ML estimates for real and hypothetical materials:

tetragonal Y₂Sn₁₀Ir₂Au₃ (I4mm) | ML-DFT (r2SCAN) | absorption of a small sphere in water (400 to 700 nm) 12 μm²/μm³
hexagonal Al₃Ge (P6₃/mmc) | ML-DFT (r2SCAN) | absorption of a small sphere in water (400 to 700 nm) 2.5 μm²/μm³
cubic SrMgAg₄ (F4̄3m) | ML-DFT (r2SCAN) | absorption of a small sphere in water (400 to 700 nm) 34 μm²/μm³
rhombohedral Sc₄Rh₂PdAl (R3̄m) | ML-DFT (r2SCAN) | absorption of a small sphere in water (400 to 700 nm) 22 μm²/μm³
hexagonal Fe₃Ga₂Si (P6₃/mmc) | ML-DFT (r2SCAN) | absorption of a small sphere in water (400 to 700 nm) 12 μm²/μm³
tetragonal Ba₅Mg₅Cu₈Rh₂ (P4/mmm) | ML-DFT (r2SCAN) | absorption of a small sphere in water (400 to 700 nm) 26 μm²/μm³
orthorhombic Zr₃Cu₄Ge₄ (Immm) | ML-DFT (r2SCAN) | absorption of a small sphere in water (400 to 700 nm) 11 μm²/μm³
orthorhombic ordered Hf₀.₅Zr₀.₅AsS (Imm2) | ML-DFT (r2SCAN) | absorption of a small sphere in water (400 to 700 nm) 9 μm²/μm³
tetragonal Y₄BeS₅ (I4/m) | ML-DFT (r2SCAN) | absorption of a small sphere in water (400 to 700 nm) 42 μm²/μm³
Sc6GaHf2S3 (C2/m) | ML-DFT (r2SCAN) | absorption of a small sphere in water (400 to 700 nm) 20 μm²/μm³
tetragonal LaAsSe (I4/mmm) | ML-DFT (r2SCAN) | absorption of a small sphere in water (400 to 700 nm) 20 μm²/μm³
monoclinic IrCu₄As (C2/m) | ML-DFT (r2SCAN) | absorption of a small sphere in water (400 to 700 nm) 16 μm²/μm³
orthorhombic BaCu₂Ge₄ (Fddd) | ML-DFT (r2SCAN) | absorption of a small sphere in water (400 to 700 nm) 13 μm²/μm³
orthorhombic ZrNbGe₄ (Pmmm) | ML-DFT (r2SCAN) | absorption of a small sphere in water (400 to 700 nm) 9 μm²/μm³
La2Ag3ZnPb4 (P-4m2) | ML-DFT (r2SCAN) | absorption of a small sphere in water (400 to 700 nm) 14 μm²/μm³
tetragonal BaRhCuSi₂ (I4̄m2) | ML-DFT (r2SCAN) | absorption of a small sphere in water (400 to 700 nm) 27 μm²/μm³
tetragonal Hf₄ZrZn (P4/mmm) | ML-DFT (r2SCAN) | absorption of a small sphere in water (400 to 700 nm) 16 μm²/μm³
orthorhombic Ag₂Mg₈Ga₃ (Cmmm) | ML-DFT (r2SCAN) | absorption of a small sphere in water (400 to 700 nm) 12 μm²/μm³
Sc2Pd4PbGe (P4/mmm) | ML-DFT (r2SCAN) | absorption of a small sphere in water (400 to 700 nm) 18 μm²/μm³
rhombohedral Mg₆Zn₁₃Si₁₈Rh₁₂ (R3̄) | ML-DFT (r2SCAN) | absorption of a small sphere in water (400 to 700 nm) 11 μm²/μm³
tetragonal BaMgRh (I4/mmm) | ML-DFT (r2SCAN) | absorption of a small sphere in water (400 to 700 nm) 21 μm²/μm³
tetragonal Ga₉Cu₈Si₃Ge₄ (P4/mmm) | ML-DFT (r2SCAN) | absorption of a small sphere in water (400 to 700 nm) 10 μm²/μm³
rhombohedral Ho₆Ga₃₆RuAu₂₁ (R3̄m) | ML-DFT (r2SCAN) | absorption of a small sphere in water (400 to 700 nm) 12 μm²/μm³
tetragonal Ca₂ScIr₄Ga₃ (P4̄m2) | ML-DFT (r2SCAN) | absorption of a small sphere in water (400 to 700 nm) 15 μm²/μm³